Note: every value here is a machine-learned estimate of the named method's result; none was calculated or measured. Some random noise has been added.

The ML-HSE06 value of the binding energy (energy released when two neutral defects form a neutral pair) for an extra W atom on the monolayer paired with a single Te atom replacing Se at nearest-neighbour distance in monolayer MoSe2 is about 0.39 eV.
The film-substrate work of separation (including relaxation, with the impurity remaining on the surface where it is more stable) for the Ti(0001)/niobium monoxide-type NbO(110) stack with 7.3 atoms of B per square nanometre between the layers (remark: this method has passed no lab check, and failed one on pairs that react), according to ML-r2SCAN+rVV10, is 3.95 J/m2.
ML-r2SCAN | Bi(0001) on V-ended aluminium diboride-type VB2(0001) with Cl at an areal density of 8.9 nm^-2 trapped beneath the film (remark: not checked against measurements) | relaxed film-substrate work of separation | 0.04 J/m2
With the ML-HSE06 functional, the pairwise binding energy for substitutional Bi directly beside substitutional Nb on the Ge site in germanium (remark: all defects neutral) works out to 0.82 eV.
Using ML-r2SCAN+rVV10, we find that the relaxed separation work (lower of the values for leaving the impurity on the film or on the substrate) for a layer of Ru(0001) on a substrate of BaO-ended cubic perovskite-type BaSnO3(001) with a sheet density of 7.9e14 B atoms per cm² sandwiched between them (remark: this method failed a lab check: a work of adhesion's change between two substrates) is about 2.7 J/m².
Method: ML-r2SCAN; property: segregation energy per dopant atom; structure: substitutional P in the interfacial region of Ti5Si3/SiGe(001) (remark: an idealized interface); value: about -1.8 eV.
The interfacial work of separation (both surfaces relaxed, impurity retained by the one that binds it more strongly) that ML-r2SCAN assigns to Pb(111) on Hf-ended HfB2(0001) (aluminium diboride structure) with 3.9e14 atoms/cm² of S where the two meet (remark: not checked against measurements) is 0.8 J/m2.
For the Au interstitial located at the Si(001)/NbGe2 boundary (remark: an idealized interface), we find the ML-r2SCAN interface segregation energy to be -2.44 eV.
For an interstitial H atom as a nearest neighbour of one Re atom in place of a host Ge atom in Ge (Fd-3m), we find the ML-HSE06 pair binding energy (neutral charge states, negative if unbound) to be 2.3 eV.
For a system consisting of the TiN(001)/TiSi-ended Mn5Si3-type Ti5Si3(0001) boundary decorated with Mg at 9.8 atoms per nm² (remark: not checked against measurements), the ML-r2SCAN work of separation is 1.32 J/m2.
The ML-HSE06 data give the defect-defect binding energy for the S-on-O substitution next to Br on the O sublattice in quartz-type GeO2 (remark: all defects neutral) as about -0.31 eV.
System: the Co(0001)/ThO2(111) (fluorite structure) interface with S at 10.6 atoms per nm² (remark: this method failed a lab check: a work of adhesion's change between two substrates); functional: ML-r2SCAN+rVV10; work of separation: 0.3 J/m2.
The ML-HSE06 number for the pair binding energy (neutral charge states, negative if unbound) of the nearest-neighbour configuration of Ti on the Zr sublattice and a vacant Si site in zircon, ZrSiO4 is 2.5 eV.
ML-r2SCAN work of separation for Ir(001)/corundum-type Al2O3(0001) with H at an areal density of 10.2 nm^-2 between film and substrate (remark: not checked against measurements): 0.2 J/m².
The ML-r2SCAN functional places the solute segregation energy (energy with the dopant at its preferred interface site less that with it in the semiconductor) for a single W interstitial at the plane of contact between NiSi and Ge(001) (remark: an idealized interface) at about -4.3 eV.
Our ML-r2SCAN estimate of the dopant segregation energy (positive if the dopant prefers the semiconductor interior to every interface site) for Sn substituting for Si sitting between the AuSn film and the Si(001) surface (remark: an idealized interface) is -0.3 eV.
Next is the first-neighbour pair formed by an interstitial H atom and interstitial Fe in GaN (P63mc) (remark: all defects neutral), where ML-HSE06 puts the pair binding energy at about 1.0 eV.
